compound; symmetry; system; theory; remark; result
Zr4Sc5Ni2BPt; Cmcm; (112) facet; ML-DFT (r2SCAN); -; work function 3.35 eV
Mg3Sb2O8; P-1; (001) facet; ML-DFT (r2SCAN); -; E_vac − E_VBM 7.06 eV
amorphous Ge61S25Te14; -; -; ML-DFT (r2SCAN); a learned potential made the glass; static k value 23.7
Ru2Ca2O7; Ima2; (011) facet, from the bulk band edges; ML-DFT (r2SCAN); -; E_vac − E_VBM 5.75 eV
49.3Al2O3–43.3ZrO2–7.5MgO glass (mol%); -; -; ML-r2SCAN+rVV10; a learned potential made the glass; mass density 3.97 g/cm3
Pd5TiP; P4/mmm; -; ML-DFT (r2SCAN); -; plasma frequency 2.65 eV
Li13Mg6Bi6Pd3; Cmcm; -; ML-DFT (r2SCAN); -; predicted VBM–CBM gap 0.00 eV
CsNb2GeOsO7; Cm; -; ML-hybrid DFT (HSE06); -; predicted VBM–CBM gap 0.92 eV
Co (10-10)/monolayer ZrS3 junction; -; -; ML-r2SCAN+rVV10; -; W_ad (unrelaxed) 3.31 J/m2
Li2RhGa; F-43m; neutral Ga vacancy, Ga-rich; ML-DFT (r2SCAN); -; formation energy E_f 2.56 eV
Pd3ScS4; Pm-3n; (321) facet; ML-RPBE; -; ΔE_ads(OOH) at the RPBE level 3.28 eV
49.4HfO2–35.6ZrO2–14.9Ta2O5 glass (mol%); -; -; ML-DFT (r2SCAN); a learned potential made the glass; static k value 20.5